Within ML-r2SCAN meta-GGA, Au4CuLa2Ge3 (space group P-4m2) is found to have an interband ε2 (2 eV) of 18.2.

Within ML-r2SCAN meta-GGA, Zn2PtFe8 (space group Immm) is found to have a Debye temperature of 350 K.